1. palladium(111) on C40-type niobium disilicide (11−21): ML-r²SCAN+rVV10 (remark: this method failed a lab check) interfacial work of separation 4.44 J m-2
2. Bi(0001) on NaTaO3(010) (orthorhombic perovskite structure): ML-r²SCAN+rVV10 (remark: this method failed a lab check) interfacial work of separation 0.28 J m-2
3. platinum(001) on anti-CdI2-type tantalum hemicarbide (01−11): ML-r²SCAN+rVV10 (remark: this method failed a lab check) interfacial work of separation 5.07 J m-2
4. CuZn(110) on rock salt-type sodium chloride (001): ML-r²SCAN+rVV10 (remark: this method failed a lab check) interfacial work of separation 0.29 J m-2
5. osmium(0001) on CrB-type tantalum monoboride (111): ML-r²SCAN+rVV10 (remark: this method failed a lab check) interfacial work of separation 5.47 J m-2
6. Au(001) on Ti2N(110) (anti-rutile structure): ML-r²SCAN+rVV10 (remark: this method failed a lab check) interfacial work of separation 3.49 J m-2
7. tin(100) on fluorite-type calcium fluoride (111): ML-r²SCAN+rVV10 (remark: this method failed a lab check) interfacial work of separation 0.28 J m-2
8. Sn(100) on Ti2N(101) (anti-rutile structure): ML-r²SCAN+rVV10 (remark: this method failed a lab check) interfacial work of separation 2.40 J m-2
9. scandium trialuminide (111) on Ta-terminated CuAl2-type ditantalum boride (001): ML-r²SCAN+rVV10 (remark: this method failed a lab check) interfacial work of separation 3.76 J m-2
10. CuAu(101) on Ti-terminated Mn5Si3-type pentatitanium trisilicide (0001): ML-r²SCAN+rVV10 (remark: this method failed a lab check) interfacial work of separation 3.16 J m-2
11. TiAl(101) on AlN(11−20) (wurtzite structure): ML-r²SCAN+rVV10 (remark: this method failed a lab check) interfacial work of separation 2.26 J m-2
12. silver(111) on olivine-type beryllium aluminate (101): ML-r²SCAN+rVV10 (remark: this method failed a lab check) interfacial work of separation 0.80 J m-2
13. Os(0001) on SrO(001) (rock salt structure): ML-r²SCAN+rVV10 (remark: this method failed a lab check) interfacial work of separation 0.96 J m-2
14. CuAu(101) on Ti-terminated 211 MAX-type Ti2GaC(0001): ML-r²SCAN+rVV10 (remark: this method failed a lab check) interfacial work of separation 4.18 J m-2
15. barium(110) on germanium dioxide (100) (rutile type): ML-r²SCAN+rVV10 (remark: this method failed a lab check) interfacial work of separation 2.30 J m-2
16. lanthanum(001) on Co2Si-type dinickel silicide (210): ML-r²SCAN+rVV10 (remark: this method failed a lab check) interfacial work of separation 3.04 J m-2
17. Ni(111) on V-ended SrVO3(001) (cubic perovskite structure): ML-r²SCAN+rVV10 (remark: this method failed a lab check) interfacial work of separation 1.91 J m-2
18. Al(001) on LaAlO3(10−10) (rhombohedral perovskite structure): ML-r²SCAN+rVV10 (remark: this method failed a lab check) interfacial work of separation 1.07 J m-2
19. calcium(001) on tantalum nitride (001) (rock salt type): ML-r²SCAN+rVV10 (remark: this method failed a lab check) interfacial work of separation 1.48 J m-2
20. Rh(001) on TiSi(210) (FeB structure): ML-r²SCAN+rVV10 (remark: this method failed a lab check) interfacial work of separation 5.07 J m-2
21. gallium(010) on rock salt-type titanium carbide (110): ML-r²SCAN+rVV10 (remark: this method failed a lab check) interfacial work of separation 3.23 J m-2
22. iridium(111) on Ta-terminated ε-Fe2N-type ditantalum nitride (10−11): ML-r²SCAN+rVV10 (remark: this method failed a lab check) interfacial work of separation 5.80 J m-2
23. Cu3Au(111) on orthorhombic perovskite-type lanthanum scandate (001): ML-r²SCAN+rVV10 (remark: this method failed a lab check) interfacial work of separation 1.13 J m-2
24. barium(110) on β-NaFeO2-type lithium gallate (100): ML-r²SCAN+rVV10 (remark: this method failed a lab check) interfacial work of separation 1.98 J m-2
25. Al(111) on Pt2Si(101) (ThH2 structure): ML-r²SCAN+rVV10 (remark: this method failed a lab check) interfacial work of separation 2.74 J m-2
26. V(110) on SnO2(100) (rutile structure): ML-r²SCAN+rVV10 (remark: this method failed a lab check) interfacial work of separation 4.67 J m-2
27. Ir(111) on TaN-ended Ta2N(11−21) (ε-Fe2N structure): ML-r²SCAN+rVV10 (remark: this method failed a lab check) interfacial work of separation 5.25 J m-2
28. tantalum(110) on X2 oxyorthosilicate-type yttrium orthosilicate (001): ML-r²SCAN+rVV10 (remark: this method failed a lab check) interfacial work of separation 1.51 J m-2
29. platinum(001) on CuAl2-type dimolybdenum boride (101): ML-r²SCAN+rVV10 (remark: this method failed a lab check) interfacial work of separation 5.25 J m-2
30. ruthenium aluminide (110) on wurtzite-type zinc oxide (10−10): ML-r²SCAN+rVV10 (remark: this method failed a lab check) interfacial work of separation 1.92 J m-2
31. lanthanum(111) on Ti-terminated 211 MAX-type Ti2GaC(0001): ML-r²SCAN+rVV10 (remark: this method failed a lab check) interfacial work of separation 2.88 J m-2